MoAuAl2 (space group P4/mmm)
functional: ML-r²SCAN
plasma frequency ωp: 4.85 eV

Cu-Mg-Al compound Cu2Mg3Al (space group Fddd)
functional: ML-r²SCAN
plasma frequency ωp: 5.49 eV

Hf3AlP3 (space group P-6m2)
functional: ML-r²SCAN
Drude plasma frequency calculated with r2SCAN: 2.77 eV

Mg3InGa2Ir2Pd (space group P1)
functional: ML-r2SCAN, from the Fermi surface
average unscreened plasma frequency: 4.31 eV